Ca₅YFe₃ (P6₃/mcm) | ML-r2SCAN | largest sphere-integrated spin magnetisation 2.72 Bohr magnetons
KOsBeH₇ (P1) | ML-r2SCAN | largest sphere-integrated spin magnetisation 0.65 Bohr magnetons
Er₆VGe₂ (P6̄2m) | ML-r2SCAN (remark: 4f moments left out) | largest sphere-integrated spin magnetisation 2.11 Bohr magnetons
ScTiRh₄Ir₂ (P4/mmm) | ML-r2SCAN | largest sphere-integrated spin magnetisation 0.37 Bohr magnetons
La₂Co₅B₄ (C2/m) | ML-r2SCAN | largest sphere-integrated spin magnetisation 0.72 Bohr magnetons
Te₁₀H₁₄Cl₂VN₂O₂ (P1̄) | ML-r²SCAN+rVV10 | largest sphere-integrated spin magnetisation 1.31 Bohr magnetons
Sr2Bi2Mn2OF2 (I4/mmm) | ML-r2SCAN | largest sphere-integrated spin magnetisation 3.98 Bohr magnetons
TiIrO₄ (P2/c) | ML-r²SCAN+U | largest sphere-integrated spin magnetisation 0.41 Bohr magnetons
SmCu₃Mo₃S₈ (I4₁/amd) | ML-r2SCAN (remark: 4f moments left out) | largest sphere-integrated spin magnetisation 0.60 Bohr magnetons
Y₂FeNi₄Si₃ (I4/mmm) | ML-r2SCAN | largest sphere-integrated spin magnetisation 2.79 Bohr magnetons
Mg2Co3O8 (P-1) | ML-r²SCAN+U | largest sphere-integrated spin magnetisation 0.87 Bohr magnetons
NiIrCl₅ (Immm) | ML-r²SCAN+U+rVV10 | largest sphere-integrated spin magnetisation 1.64 Bohr magnetons
Zr5Mn4N9 (P-1) | ML-r2SCAN | largest sphere-integrated spin magnetisation 3.74 Bohr magnetons
Sc₂IrIn (I4₁/amd) | ML-r2SCAN | largest sphere-integrated spin magnetisation 0.21 Bohr magnetons
GdCdAu (P6̄2m) | ML-r2SCAN | largest sphere-integrated spin magnetisation 7.16 Bohr magnetons
La₂Fe₉Si₄Ir₆ (Pnma) | ML-r2SCAN | largest sphere-integrated spin magnetisation 3.07 Bohr magnetons
Ca₂RhNi₃Ge₄ (P4̄m2) | ML-r2SCAN | largest sphere-integrated spin magnetisation 0.33 Bohr magnetons
BaFe₂(SO₃)₄ (P2/m) | ML-r²SCAN+U | largest sphere-integrated spin magnetisation 4.04 Bohr magnetons
TiV₂Au (P4₂/mmc) | ML-r2SCAN | largest sphere-integrated spin magnetisation 1.47 Bohr magnetons
Nd2Ni13Ge3O22 (Pmma) | ML-r²SCAN+U (remark: 4f moments left out) | largest sphere-integrated spin magnetisation 1.70 Bohr magnetons
Cr₃OsC₂ (P6̄m2) | ML-r2SCAN | largest sphere-integrated spin magnetisation 1.04 Bohr magnetons
Ca₅Co₂Pd (I4/mcm) | ML-r2SCAN | largest sphere-integrated spin magnetisation 1.57 Bohr magnetons
MnZnB (Cmcm) | ML-r2SCAN | largest sphere-integrated spin magnetisation 2.81 Bohr magnetons
Ba2MnSn2O8 (C2/m) | ML-r²SCAN+U | largest sphere-integrated spin magnetisation 2.61 Bohr magnetons
WCoIrGa (F4̄3m) | ML-r2SCAN | largest sphere-integrated spin magnetisation 1.63 Bohr magnetons
Zr₇Ni₅Pt₄ (C2/m) | ML-r2SCAN | largest sphere-integrated spin magnetisation 0.26 Bohr magnetons
YNiZnSi₂ (I4̄m2) | ML-r2SCAN | largest sphere-integrated spin magnetisation 0.34 Bohr magnetons
Nd₄Hf₂₃GaFe₆Co (Cmme) | ML-r2SCAN (remark: 4f moments left out) | largest sphere-integrated spin magnetisation 1.50 Bohr magnetons
Cu₂Co₃O₈ (P1̄) | ML-r²SCAN+U | largest sphere-integrated spin magnetisation 0.81 Bohr magnetons
Mn₂OsGe (P4/mmm) | ML-r2SCAN | largest sphere-integrated spin magnetisation 3.45 Bohr magnetons
TaTiFe₁₂Ge₁₂ (P6/mmm) | ML-r2SCAN | largest sphere-integrated spin magnetisation 2.46 Bohr magnetons
Hf₃Ga₄Co₇Rh₃O₇ (R3̄m) | ML-r2SCAN | largest sphere-integrated spin magnetisation 1.59 Bohr magnetons